Surrogate-model predictions

ML-r2SCAN+rVV10 run on tetragonal VNi3(001)/tetragonal W2B(001) junction finished: W_sep = 6.49 J/m²